According to ML-HSE06, a cadmium self-interstitial in trigonal BaCd2As2 (P-3m1) (remark: further charges may be stable) has a (0/1+) thermodynamic transition level above the valence band edge of 0.85 eV.